A fitted model's guesses (not calculations):

amorphous Y38Hf32Zr30 oxynitride with 49% N by ML-r²SCAN+rVV10 (remark: a learned potential made the glass) → ρ 6.73 g/cm³
RaTl$_2$Ge$_3$O$_{10}$ in P2$_1$/m, no. 11 by ML-HSE06 hybrid DFT → predicted band gap 2.66 eV
β-Al$_{0.75}$In$_{0.5}$Ga$_{0.75}$O$_3$/β-Ga$_2$O$_3$ heterojunction grown on β-AlGaO$_3$(−201) by an ML model of a dielectric-dependent hybrid + SOC (remark: this method failed a lab check) → CBO (β-Ga$_2$O$_3$ − β-Al$_{0.75}$In$_{0.5}$Ga$_{0.75}$O$_3$) -0.10 eV
hexagonal La(0001) with a tetragonal Ni$_3$P(100) overlayer by ML-r²SCAN+rVV10 (remark: this method failed a lab check) → separation work 3.39 J/m^2